Estimated by a model fitted to DFT

Pmmn Cu3Al(001) on Fm-3m KI(100)
functional: surrogate r2SCAN+rVV10
remark: this method failed a lab check: work of separation
ideal work of separation: 0.45 J/m²

titanium trialuminide (001) on gold(110)
functional: surrogate r2SCAN+rVV10
ideal work of separation: 3.14 J/m²

Pm-3m Pd3Sn(100) on P63/mmc BaAgP(10-10)
functional: surrogate r2SCAN+rVV10
remark: this method failed a lab check: work of separation
ideal work of separation: 1.81 J/m²

Co2MnSi(111) on Pt2B(0001)
functional: surrogate r2SCAN+rVV10
ideal work of separation: 3.95 J/m²

zirconium(10-11) on titanium monosilicide (110)
functional: surrogate r2SCAN+rVV10
ideal work of separation: 3.52 J/m²

CuPd(110) on Ta2C(01−12) (anti-CdI2 structure)
functional: surrogate r2SCAN+rVV10
remark: this method has passed no lab check, and failed one on pairs that react
ideal work of separation: 3.83 J/m²

Ba3SnO(111) on tin disulfide (0001)
functional: surrogate r2SCAN+rVV10
remark: this method failed a lab check: work of separation
ideal work of separation: 1.45 J/m²

tantalum monoboride (001) on SrSn2As2(0001)
functional: surrogate r2SCAN+rVV10
ideal work of separation: 1.59 J/m²

Pnma HfSi(001) on Pnma PtSi(011)
functional: surrogate r2SCAN+rVV10
ideal work of separation: 2.33 J/m²

Cmce Ga(100) on R-3c Ni3C(01-12)
functional: surrogate r2SCAN+rVV10
ideal work of separation: 3.46 J/m²

Fm-3m CrN(100) on F-43m CdTe(100)
functional: surrogate r2SCAN+rVV10
ideal work of separation: 0.66 J/m²

YRh2(111) on BaPd(010)
functional: surrogate r2SCAN+rVV10
ideal work of separation: 1.92 J/m²

magnesium(0001) deposited on FeB-type titanium monosilicide (110)
functional: surrogate r2SCAN+rVV10
remark: this method has passed no lab check, and failed one on pairs that react
ideal work of separation: 1.55 J/m²

erbium arsenide (100) on copper(110)
functional: surrogate r2SCAN+rVV10
ideal work of separation: 1.95 J/m²

C2/c MgGeO3(11-1) on P-3m1 SnSe2(0001)
functional: surrogate r2SCAN+rVV10
ideal work of separation: 0.36 J/m²

Pnma Co2Si(100) on Fm-3m KI(100)
functional: surrogate r2SCAN+rVV10
remark: this method failed a lab check: work of separation
ideal work of separation: 0.74 J/m²